Machine-learning estimates, not calculations

When Ge on Al's site next to interstitial Li in wurtzite AlN in P63mc is calculated with ML-HSE (remark: shallow levels aren't counted), the (0/-) charge transition level above the VBM is 5.43 eV.
We ran surrogate HSE on F on C's site next to Zn on Si's site in 4H-SiC in P63mc and found that its binding energy Eb for Fermi level in the middle of the gap (isolated defects minus complex) is 3.24 eV.
When the Ta_Hf-W_Hf complex in monoclinic HfO2 is calculated with ML-predicted HSE, the binding energy Eb for (Ta_Hf-W_Hf)^2+ formed from Ta_Hf^+ + W_Hf^+ (isolated defects minus complex) is -0.12 eV.
When the Hf_Ga-Na_Ga complex in GaN is calculated with surrogate HSE, the binding energy Eb for neutral defects (isolated defects minus complex) is 3.32 eV.
When the K_Cd-P_Te complex in CdTe is calculated with ML-HSE, the binding energy Eb for Fermi level at the conduction band minimum (isolated defects minus complex) is -0.03 eV.
When the O_Ge-H_i complex in zinc-blende Si0.5Ge0.5 in F-43m (an ordered alloy) is calculated with ML-predicted HSE (remark: shallow levels aren't counted), the (0/-) charge transition level above the VBM is 0.79 eV.
When the Va_Al-Ni_i complex in corundum (Al2O3) is calculated with ML-predicted HSE, the binding energy Eb for (Va_Al-Ni_i)^3+ formed from Va_Al^+ + Ni_i^2+ (isolated defects minus complex) is 2.54 eV.
When the Ag_Si-Be_i complex in beta-Si3N4 is calculated with estimated HSE, the binding energy Eb for neutral defects (isolated defects minus complex) is 7.17 eV.
We ran surrogate HSE on Y on In's site next to interstitial C in bixbyite In2O3 in Ia-3 (remark: shallow levels aren't counted) and found that its (3+/2+) charge transition level above the VBM is 1.38 eV.
When interstitial He (He_i) diffusion in ZnTe (net charge 0) is calculated with ML-estimated HSE, the migration barrier is 0.65 eV.
We ran estimated HSE on Ca on Si's site next to Ti on Zr's site in ZrSiO4 in I41/amd and found that its binding energy Eb for Fermi level in the middle of the gap (isolated defects minus complex) is 0.7 eV.
We ran surrogate r²SCAN on interstitial B (B_i) diffusion in diamond-cubic C in Fd-3m (doubly negative) and found that its migration barrier is 1.59 eV.
When the Lu_La-W_La complex in hexagonal La2O3 in P-3m1 is calculated with surrogate HSE (remark: shallow levels aren't counted), the (2-/3-) charge transition level above the VBM is 4.82 eV.
When the Co_Si-Se_Si complex in Si is calculated with surrogate HSE (remark: shallow levels aren't counted), the (+/0) charge transition level above the VBM is 0.95 eV.
We ran surrogate HSE on the Li_Ge-Nb_Ge complex in argutite (GeO2) (remark: shallow levels aren't counted) and found that its (0/-) charge transition level above the VBM is 1.02 eV.
When interstitial Br (Br_i) diffusion in orthorhombic YF3 in Pnma (singly positive) is calculated with ML-predicted r²SCAN, the migration barrier is 0.89 eV.